Surrogate-model predictions

When the TaN (101̄0) (P6̄m2)/cubic ScN (100) interface is calculated with ML-r2SCAN+rVV10 (remark: this method failed a lab check: work of separation), the ideal work of separation (W_sep) is 1.06 J/m^2.
When the fcc Pt (110)/WC-type ZrTe (112̄0) interface is calculated with ML-r2SCAN+rVV10, the ideal work of separation (W_sep) is 3.88 J/m^2.
We ran ML-r2SCAN+rVV10 on the cubic SrTl (110)/tetragonal Pd₄Se (001) interface and found that its ideal work of separation (W_sep) is 2.72 J/m^2.
When the tetragonal Cu₂S (100)/orthorhombic ZrGeTe₄ (010) interface is calculated with ML-r2SCAN+rVV10, the ideal work of separation (W_sep) is 0.68 J/m^2.
We ran ML-r2SCAN+rVV10 on the hexagonal BaAgSb (101̄0)/orthorhombic Ag₂GeO₃ (010) interface and found that its ideal work of separation (W_sep) is 2 J/m^2.
When the cubic ErNiSb (110)/cubic InAs (110) interface is calculated with ML-r2SCAN+rVV10, the ideal work of separation (W_sep) is 1.82 J/m^2.
When the cubic Mo₃Ge (111)/rhombohedral RbSmS₂ (0001) interface is calculated with ML-r2SCAN+rVV10 (remark: this method failed a lab check: work of separation), the ideal work of separation (W_sep) is 0.43 J/m^2.
We ran ML-r2SCAN+rVV10 on the orthorhombic W₂C (010)/cubic Li₂Te (111) interface (remark: this method failed a lab check: work of separation) and found that its ideal work of separation (W_sep) is 1.51 J/m^2.